Neural-network predictions (not simulated directly).

| compound | symmetry | case | method | surface energy per unit area [J m⁻²] |
|---|---|---|---|---|
| (0001) As3LiSi3 surface | P6_3/m, #176 | - | ML-r2SCAN+rVV10 | 0.23 |
| VCr2SiB5 | Pmm2 | (001) surface | ML-DFT-r2SCAN | 1.91 |
| (100) LaO11Sr2Ta3 surface | Pn-3, #201 | - | ML-DFT-r2SCAN | 1.13 |
| (012) CaIr2Si2 surface | Pmm2, #25 | - | ML-DFT-PBEsol | 1.72 |
| (110) CFe3Ga4 surface | P-1, #2 | - | ML-DFT-r2SCAN | 1.17 |
| (20-1) As3Ge2Mg2P surface | C2, #5 | - | ML-DFT-r2SCAN | 0.74 |
| AgInHfS4 | Imma | (100) surface | ML-r2SCAN+rVV10 | 0.65 |
| (010) Co9Te8 surface | P1, #1 | - | ML-DFT-r2SCAN | 0.30 |
| (001) Al2GaGd surface | P4/mmm, #123 | - | ML-DFT-r2SCAN | 1.21 |
| (40-41) HfLu15O24 surface | R-3, #148 | - | ML-DFT-r2SCAN | 1.25 |
| MgGeN2 | R-3m | (10-14) surface | ML-DFT-r2SCAN | 1.10 |
| (20-1) RhRu5V6 surface | C2/m, #12 | - | ML-DFT-r2SCAN | 2.83 |
| (1-12) Al2Br6Sn surface | P-1, #2 | - | ML-r2SCAN+rVV10 | 0.12 |
| (101) Br2Cl2ORbTa surface | C2, #5 | - | ML-r2SCAN+rVV10 | 0.19 |
| (010) Ba3Ca5Mn8O24 surface | Pmc2_1, #26 | - | ML-DFT-r2SCAN | 1.18 |
| (110) HfO4Ti surface | Pca2_1, #29 | - | ML-DFT-r2SCAN | 1.36 |
| ThAl3 | P63/mmc | (10-10) surface | ML-DFT-r2SCAN | 1.26 |
| SrPb2Si3O9 | C2/c | (11-1) surface | ML-DFT-r2SCAN | 0.62 |
| (010) AgScSe surface | Iba2, #45 | - | ML-DFT-r2SCAN | 0.47 |
| Rb3Na3Li2Ta8O24 | P-1 | (01-1) surface | ML-DFT-r2SCAN | 0.65 |
| (111) CoGe2Pr3 surface | Pnma, #62 | - | ML-DFT-r2SCAN | 0.96 |
| (001) Fe2Ta4Y2Zn17 surface | I4/mmm, #139 | - | ML-DFT-r2SCAN | 1.56 |
| Ti5Fe6Ga | Cmmm | (010) surface | ML-DFT-r2SCAN | 2.48 |
| Ba3SrSb2O9 | P63/m | (10-10) surface | ML-DFT-r2SCAN | 0.90 |
| (11-20) CoPb3Zr2 surface | R-3m, #166 | - | ML-DFT-r2SCAN | 0.67 |
| (100) CaFe2O5Sr surface | Pna2_1, #33 | - | ML-r2SCAN+rVV10 | 1.31 |
| (401) Ta2TiW8 surface | C2/m, #12 | - | ML-DFT-r2SCAN | 3.43 |
| (001) O7TiV2 surface | C2, #5 | - | ML-r2SCAN+U+rVV10 | 0.71 |
| Nb2Be3Al | P63/mmc | (10-10) surface | ML-DFT-r2SCAN | 2.60 |
| PtSn3O5 | P21/c | (10-1) surface | ML-r2SCAN+rVV10 | 0.78 |
| (110) AlGeN3Zn surface | C222, #21 | - | ML-DFT-r2SCAN | 2.12 |
| (010) orthorhombic NbO3Sr surface | - | - | ML-DFT-r2SCAN | 1.34 |